Machine-learning estimates, not calculations

ML-estimated hybrid DFT (HSE06) gives a vacancy–vacancy defect pair (Va_Zr–Va_Zr) in zircon (ZrSiO₄) a binding energy of the complex (isolated defects minus complex) for Va_Zr′′′′ + Va_Zr′′′′ -> (Va_Zr–Va_Zr)′′′′′′′′ of -2.66 eV.
surrogate hybrid DFT (HSE06) gives As on Zr's site next to interstitial F in HfZrO4 in Pc (an ordered alloy) a binding energy of the complex (isolated defects minus complex) for As_Zr′′′ + Fᵢ′ -> (As_Zr–Fᵢ)′′′′ of 0.18 eV.
ML-hybrid DFT (HSE06) gives Ga on Si's site next to interstitial Li in zinc-blende SiGe in F-43m (an ordered alloy) a binding energy of the complex (isolated defects minus complex) for E_F at the CBM of 0.43 eV.
ML-hybrid DFT (HSE06) gives Ti on B's site next to a vacancy of B in BN in F-43m a binding energy of the complex (isolated defects minus complex) for neutral defects of 4.07 eV.
estimated hybrid DFT (HSE06) gives a C–W defect pair (C_O–W_Hf) in polar orthorhombic HfO₂ in #29 a binding energy of the complex (isolated defects minus complex) for C_O•••••• + W_Hf•• -> (C_O–W_Hf)•••••••• of -1.83 eV.
surrogate hybrid DFT (HSE06) gives a F–Y defect pair (F_O–Y_In) in bixbyite In₂O₃ in #206 a binding energy of the complex (isolated defects minus complex) for F_O• + Y_In× -> (F_O–Y_In)• of 0.1 eV.
ML-estimated hybrid DFT (HSE06) predicts that a pair made of Ge substituting for Al and vanadium at an interstitial site in corundum (Al₂O₃) has a binding energy of the complex (isolated defects minus complex) for Ge_Al′ + vanadiumᵢ′ -> (Ge_Al–vanadiumᵢ)′′ of 1.9 eV.
ML-estimated hybrid DFT (HSE06) predicts that a Mg–H defect pair (Mg_Ca–Hᵢ) in cubic CaF₂ has a binding energy of the complex (isolated defects minus complex) for Mg_Ca× + Hᵢ• -> (Mg_Ca–Hᵢ)• of 0.43 eV.